A fitted model's guesses for materials that may not exist.

| compound | symmetry | method | remark | predicted least direct gap with spin-orbit coupling [eV] |
|---|---|---|---|---|
| DyH23C26N2O12 | No. 15 | ML-GW (G0W0@r²SCAN) | 4f levels left out | 5.1 |
| Ag2Ge3H6I2Cl6 | No. 8 | ML-hybrid DFT (HSE06) | - | 3.4 |